# Predictions of a model fitted to DFT for materials that may not exist

At the ML-r2SCAN+rVV10 level, amorphous B67Co33 oxide (remark: a learned potential made the glass) shows a mass density (ρ) of 2.9 g/cm^3.
At the ML-r2SCAN+rVV10 level, Zn₀.₄₂Si₀.₂₄Lu₀.₂₁Al₀.₁₃O₁.₄₁ glass (remark: a learned potential made the glass) shows a mass density (ρ) of 5.3 g/cm^3.
At the ML-r2SCAN+rVV10 level, Al₀.₄₅La₀.₂₂B₀.₁₉Si₀.₁₄O₁.₅₇ glass (remark: a learned potential made the glass) shows a mass density (ρ) of 3.8 g/cm^3.
At the ML-r2SCAN+rVV10 level, La₀.₃₈In₀.₂₆Hf₀.₁₈Mg₀.₁₈O₁.₅ glass (remark: a learned potential made the glass) shows a mass density (ρ) of 6.6 g/cm^3.
At the ML-r2SCAN+rVV10 level, amorphous Si50In18Se23Te9 (remark: a learned potential made the glass) shows a mass density (ρ) of 4.2 g/cm^3.
At the ML-r2SCAN+rVV10 level, amorphous As14Te70Se16 (remark: a learned potential made the glass) shows a mass density (ρ) of 5.4 g/cm^3.
At the ML-r2SCAN+rVV10 level, amorphous Mo92Si8 oxynitride with 39% N (remark: a learned potential made the glass) shows a mass density (ρ) of 5.4 g/cm^3.
At the ML-r2SCAN+rVV10 level, amorphous Ti77Sr12Si11 oxide (remark: a learned potential made the glass) shows a mass density (ρ) of 3.8 g/cm^3.